Estimates for ideal, clean interfaces

Calculations on tetragonal BiOCl(001) covered by rhombohedral Ba3Nb2O8(01-12) with surrogate r2SCAN+rVV10 yield an ideal work of separation (W_sep) of 0.35 J/m^2.

With surrogate r2SCAN+rVV10, we obtain for tetragonal LiOH(001) covered by tetragonal MoO2(001) (remark: this method failed a lab check: work of separation) an ideal work of separation (W_sep) of 1.61 J/m^2.

With surrogate r2SCAN+rVV10, we obtain for cubic Rb2Se(110) covered by trigonal SiO2(10-11) an ideal work of separation (W_sep) of 1.24 J/m^2.

With surrogate r2SCAN+rVV10, we obtain for bcc Na(100) covered by orthorhombic YGe(001) an ideal work of separation (W_sep) of 0.75 J/m^2.

With surrogate r2SCAN+rVV10, we obtain for Pm-3m ZrRh3(100) on Pnnm NiSb2(101) an ideal work of separation (W_sep) of 3.29 J/m^2.

Calculations on rhombohedral KNdTe2(10-11) covered by fcc Cu(111) with surrogate r2SCAN+rVV10 (remark: this method failed a lab check: work of separation) yield an ideal work of separation (W_sep) of 0.79 J/m^2.

With surrogate r2SCAN+rVV10, we obtain for monoclinic MnPS3(001) covered by rhombohedral B6As(01-12) an ideal work of separation (W_sep) of 1.07 J/m^2.

With surrogate r2SCAN+rVV10, we obtain for hexagonal NaO(10-10) covered by orthorhombic LaYO3(001) an ideal work of separation (W_sep) of 1.84 J/m^2.

With surrogate r2SCAN+rVV10, we obtain for trigonal Te(10-10) covered by rock-salt KH(100) an ideal work of separation (W_sep) of 0.29 J/m^2.

Calculations on Au(001) on Mo2C(110) (ζ-Fe2N structure) with surrogate r2SCAN+rVV10 (remark: this method has passed no lab check, and failed one on pairs that react) yield a separation work of 3.32 J/m^2.

Calculations on P42/mnm CoGa3(100) on P63/mmc Be(0001) with surrogate r2SCAN+rVV10 yield an ideal work of separation (W_sep) of 2.23 J/m^2.

With surrogate r2SCAN+rVV10, we obtain for hexagonal Si3N4(10-10) covered by MAX-phase V2GaC(0001) (remark: this method failed a lab check: work of separation) an ideal work of separation (W_sep) of 4.14 J/m^2.

With surrogate r2SCAN+rVV10, we obtain for tetragonal AgTaF6(001) covered by bcc Ra(100) (remark: this method failed a lab check: work of separation) an ideal work of separation (W_sep) of 1.86 J/m^2.

Calculations on Pm-3n V3Si(110) on R-3c Al2O3(01-12) with surrogate r2SCAN+rVV10 (remark: this method failed a lab check: work of separation) yield an ideal work of separation (W_sep) of 2.32 J/m^2.

Calculations on cubic ThN(100) covered by fcc Al(111) with surrogate r2SCAN+rVV10 yield an ideal work of separation (W_sep) of 1.82 J/m^2.

Calculations on orthorhombic MoO3(100) covered by cubic LaRh2(100) with surrogate r2SCAN+rVV10 (remark: this method failed a lab check: work of separation) yield an ideal work of separation (W_sep) of 3.13 J/m^2.

With surrogate r2SCAN+rVV10, we obtain for Fd-3m LaRu2(100) on Cmcm Pd3Te2(010) an ideal work of separation (W_sep) of 2.91 J/m^2.

Calculations on C40 TaGe2(10-11) covered by bcc Nb(100) with surrogate r2SCAN+rVV10 yield an ideal work of separation (W_sep) of 3.85 J/m^2.

With surrogate r2SCAN+rVV10, we obtain for P4/mmm NbRu(101) on C2/m TaAs2(20-1) an ideal work of separation (W_sep) of 3.32 J/m^2.

With surrogate r2SCAN+rVV10, we obtain for I4/mcm W5Si3(100) on Pm-3m MgAg(100) an ideal work of separation (W_sep) of 2.19 J/m^2.

With surrogate r2SCAN+rVV10, we obtain for Fm-3m TaC(100) on Pnma GeS(100) (remark: this method failed a lab check: work of separation) an ideal work of separation (W_sep) of 0.78 J/m^2.

With surrogate r2SCAN+rVV10, we obtain for rhombohedral CuRhO2(10-11) covered by α-Li3N(11-20) an ideal work of separation (W_sep) of 2.54 J/m^2.

Calculations on cubic RbAu(110) covered by tetragonal CuInSe2(110) with surrogate r2SCAN+rVV10 yield an ideal work of separation (W_sep) of 0.7 J/m^2.

Calculations on rhombohedral NaInSe2(01-12) covered by orthorhombic Ba2ZnBi2(011) with surrogate r2SCAN+rVV10 yield an ideal work of separation (W_sep) of 0.78 J/m^2.